orthorhombic LiCaVO4 [P212121]; ML-r²SCAN; effective mass of holes 5.9 m_e
triclinic Ag2Ti4O9 [P-1]; ML-r²SCAN; effective mass of holes 6.3 m_e
monoclinic Cr2Cu3P12O37 [Cm]; ML-r²SCAN+U; effective mass of holes 11.7 m_e
rhombohedral Cd7HgSe6S2 [R3m]; ML-r²SCAN+rVV10; effective mass of holes 0.82 m_e
tetragonal Hg5ZrTi4O15 [P4/mmm]; ML-r²SCAN; effective mass of holes 1.69 m_e
C24H46Cl2P2Pd [P-1]; ML-r²SCAN+rVV10; effective mass of holes 24.3 m_e
triclinic C18H14IP [P-1]; ML-r²SCAN+rVV10; effective mass of holes 8.1 m_e
MgO4 [Pbam]; ML-r²SCAN+U+rVV10; effective mass of holes 4.5 m_e
monoclinic Rb2NpCl4F2 [C2/m]; ML-r²SCAN+rVV10; effective mass of holes 22.0 m_e
rhombohedral AgCoF3 [R3c]; ML-r²SCAN; effective mass of holes 12.6 m_e
monoclinic SI2O6 [C2/c]; ML-r²SCAN+rVV10; effective mass of holes 1.59 m_e
Mg3ScN3 [P63/mmc]; ML-r²SCAN; effective mass of holes 1.23 m_e
monoclinic Mn5W3O16 [Cm]; ML-r²SCAN+U; effective mass of holes 6.6 m_e
monoclinic RbLuBeF6 [P21/m]; ML-r²SCAN; effective mass of holes 15.5 m_e
monoclinic Zn2Hg2B2Te4S3 [P21/m]; ML-r²SCAN+rVV10; effective mass of holes 0.52 m_e
NaZnPSe4 [I-4]; ML-r²SCAN; effective mass of holes 1.28 m_e
trigonal Na2CuGe3BPb2O10 [P312]; ML-r²SCAN; effective mass of holes 11.8 m_e
monoclinic Mg3Ga4Hg2Se8 [C2/c]; ML-r²SCAN; effective mass of holes 0.90 m_e
orthorhombic CuVSiO4 [Imma]; ML-r²SCAN; effective mass of holes 4.0 m_e
monoclinic Ba2InBiO [P21/m]; ML-r²SCAN; effective mass of holes 0.42 m_e
orthorhombic SrCaBiSbO6 [P222]; ML-r²SCAN; effective mass of holes 1.07 m_e
C12H21NO4 [P1]; ML-r²SCAN; effective mass of holes 11.6 m_e
perovskite SmRhO3; ML-r²SCAN, averaged at 300 K, over all directions; mean hole effective mass m_h* 2.32 m_e
trigonal Cu2NiPt3F18 [P-31c]; ML-r²SCAN+U; effective mass of holes 12.7 m_e